# Estimates from a network trained on simulations for possibly hypothetical materials (not calculations)

* Sn<sub>15</sub>Ni<sub>9</sub>Sc<sub>2</sub>Ca<sub>4</sub> [No. 36]: ML-r2SCAN spectral width of the indefinite-permittivity range 0.00 eV
* Sr2PdAu7 [P-4m2]: ML-r2SCAN spectral width of the indefinite-permittivity range 0.00 eV
* Ni<sub>4</sub>LaCaSi<sub>4</sub> [No. 160]: ML-r2SCAN spectral width of the indefinite-permittivity range 0.00 eV
* Ir<sub>2</sub>Pd<sub>2</sub>Zn [No. 12]: ML-r2SCAN spectral width of the indefinite-permittivity range 0.00 eV
* Co<sub>3</sub>Rh<sub>2</sub>Ca<sub>3</sub> [No. 8]: ML-r2SCAN spectral width of the indefinite-permittivity range 0.00 eV
* Cu<sub>4</sub>IrZn<sub>5</sub> [No. 123]: ML-r2SCAN spectral width of the indefinite-permittivity range 0.00 eV
* Zn<sub>7</sub>Pd<sub>5</sub>Sc [No. 44]: ML-r2SCAN spectral width of the indefinite-permittivity range 0.00 eV
* Ta2PtAl3 [P63/mmc]: ML-r2SCAN spectral width of the indefinite-permittivity range 0.00 eV
* AuIrCa<sub>6</sub> [No. 148]: ML-r2SCAN spectral width of the indefinite-permittivity range 0.00 eV
* Sb<sub>2</sub>NiSe [No. 63]: ML-r2SCAN spectral width of the indefinite-permittivity range 0.00 eV
* Ca6Ir2Au [Immm]: ML-r2SCAN spectral width of the indefinite-permittivity range 0.00 eV
* PtNi<sub>10</sub>CoGa<sub>10</sub>La<sub>6</sub> [No. 12]: ML-r2SCAN spectral width of the indefinite-permittivity range 0.00 eV
* Cu<sub>4</sub>MgSb<sub>2</sub> [No. 6]: ML-r2SCAN spectral width of the indefinite-permittivity range 0.00 eV
* Nb<sub>2</sub>Ba<sub>3</sub>P<sub>7</sub> [No. 15]: ML-r²SCAN+rVV10 spectral width of the indefinite-permittivity range 0.11 eV
* Al<sub>3</sub>AuPd<sub>5</sub> [No. 193]: ML-r2SCAN spectral width of the indefinite-permittivity range 0.00 eV
* BaAl3 [Cmcm]: ML-r2SCAN spectral width of the indefinite-permittivity range 0.00 eV
* PdZn<sub>7</sub> [No. 187]: ML-r2SCAN spectral width of the indefinite-permittivity range 0.00 eV
* GaRhCa<sub>2</sub> [No. 160]: ML-r²SCAN+rVV10 spectral width of the indefinite-permittivity range 0.00 eV
* Sn<sub>3</sub>Ni<sub>2</sub>Zr<sub>2</sub> [No. 63]: ML-r2SCAN spectral width of the indefinite-permittivity range 0.00 eV
* Ru<sub>10</sub>La<sub>3</sub>Sr<sub>3</sub> [No. 47]: ML-r2SCAN spectral width of the indefinite-permittivity range 0.00 eV
* BaGeSn<sub>3</sub> [No. 107]: ML-r2SCAN spectral width of the indefinite-permittivity range 0.13 eV
* SnIrRhYP [No. 129]: ML-r2SCAN spectral width of the indefinite-permittivity range 0.00 eV
* SnIrY [No. 190]: ML-r2SCAN spectral width of the indefinite-permittivity range 0.00 eV
* HfFe3Sn2 [P63/mmc]: ML-r2SCAN spectral width of the indefinite-permittivity range 0.00 eV